Estimated by a model fitted to DFT

With surrogate r²SCAN+rVV10, we obtain for the cubic AlP(110)/tetragonal Zn3P2(100) interface a work of separation (WoS) of 1.85 J/m2.

Calculations on the orthorhombic YGe(010)/bcc Nb(110) interface with surrogate r²SCAN+rVV10 yield a work of separation (WoS) of 3.13 J/m2.

Calculations on the cubic K2Se(111)/monoclinic ZnSiO3(100) interface with surrogate r²SCAN+rVV10 yield a work of separation (WoS) of 1.19 J/m2.

With surrogate r²SCAN+rVV10, we obtain for the TiSi2(010) (Cmcm)/monoclinic MgV2O6(10-1) interface (remark: this method failed a lab check: work of separation) a work of separation (WoS) of 2.02 J/m2.